{"formula": "interface of Al₀.₀₆₂₅In₀.₉₃₇₅P with In₀.₅Ga₀.₅P₀.₃₁₂₅Sb₀.₆₈₇₅ on GaSb(001)", "xc": "ML-HSE06 + spin-orbit coupling", "remark": "this method failed a lab check", "electron barrier from the first layer into the second [eV]": 0.07}
{"formula": "interface of InAs with Ga₀.₆₂₅In₀.₃₇₅P on GaAs(001)", "xc": "ML-HSE06 + spin-orbit coupling", "remark": "this method failed a lab check", "electron barrier from the first layer into the second [eV]": 0.84}
{"formula": "interface of In₀.₅₆₂₅Al₀.₄₃₇₅As₀.₇₅Sb₀.₂₅ with AlAs on InP(001)", "xc": "ML-HSE06 + spin-orbit coupling", "remark": "this method failed a lab check", "electron barrier from the first layer into the second [eV]": 0.12}
{"formula": "interface of Ge₀.₀₆₂₅Si₀.₉₃₇₅ with Si₀.₆₅₆₂₅Ge₀.₂₈₁₂₅Sn₀.₀₆₂₅ on Si(001)", "xc": "ML-HSE06 + spin-orbit coupling", "remark": "this method failed a lab check", "electron barrier from the first layer into the second [eV]": 0.05}